# Properties predicted by machine learning for materials that may not exist (not simulated directly)

formula; space group; functional; remark; predicted band gap including spin-orbit coupling [eV]
Rh3FeV4Th7Hf9; P63/mmc; ML-r2SCAN; -; 0.0
AuIrTe4; C2/m; ML-r2SCAN+rVV10; -; 0.0
Au6Ag8Ga3Mg2Ba; P-31m; ML-r2SCAN; -; 0.0
CuPbOSe; I4/mmm; ML-r2SCAN; -; 0.0
BeHg4Te5; I-4; ML-HSE06; -; 0.4
Ta14H6CoKN2O8; I41/a; ML-HSE06; -; 0.3
BiAuSrZn; F-43m; ML-r2SCAN+rVV10; -; 0.0
Zn3IO6; R-3; ML-HSE06; -; 1.7
Ag2PGa2; P63/mmc; ML-HSE06; -; 0.0
CuPdFr2F6; I4/mmm; ML-HSE06; -; 3.2
Co4LuBaO7; Cc; ML-HSE06; -; 2.0
Ir2Cu3Te; I-43m; ML-r2SCAN; -; 0.0
O2CSb; P63/mmc; ML-r2SCAN; -; 0.1
ZrIn3Sn3As8; R-3m; ML-HSE06; -; 0.0
MgP; P212121; ML-HSE06; -; 1.7
BaOHF; Pnma; ML-HSE06; -; 6.6
Mg3Ge3Cu2B; P-62m; ML-r2SCAN; -; 0.0
Dy2CdTe2Se2; I222; ML-HSE06; 4f levels left out; 1.5
NbRbBr6; C2/c; ML-HSE06; -; 2.2
NbS2Br2; C2/m; ML-HSE06; -; 2.3
SnGa3S6; Cmc21; ML-r2SCAN+rVV10; -; 0.0
Sb2Pt; Fm-3m; ML-r2SCAN; -; 0.0
Mo3Rh8Zr; P3m1; ML-r2SCAN; -; 0.0
NaBiW2O8; I-4; ML-r2SCAN; -; 3.0